Estimated by a model fitted to DFT

P2_13 RhSi(100) covered by Fm-3m NbC(100) by ML-predicted r²SCAN+rVV10 => work of separation W_sep 2.9 J m⁻²